# Output of a DFT surrogate for materials that may not exist (not simulated directly)

We ran ML-DFT (r2SCAN) on Ba5(BO3)3I (P1) (remark: without LO-TO splitting) and found that its ω_max(Γ) is 1299 1/cm.
When a-(Al2O3)0.37(CaO)0.301(SiO2)0.247(GeO2)0.082 is calculated with ML-r2SCAN+rVV10 (remark: a learned potential made the glass), the elastic modulus (E) is 97 GPa.
When a (110)-oriented surface of Fe2GeLaN (Cmcm) is calculated with an ML model of the study of adsorption in HSE06+D4 (starting from r2SCAN's structures), the energy of adsorption of H2O from the D4-corrected HSE06 hybrid functional is -0.92 eV.
When a Mn substitutional on Ta (Mn_Ta) in O4ScTa (P2/c) (at the chemical potential limit most favorable to the defect) is calculated with ML-r2SCAN with HSE06 band edges (remark: further charges may be stable), the formation energy for EF in the middle of the band gap is 0.50 eV.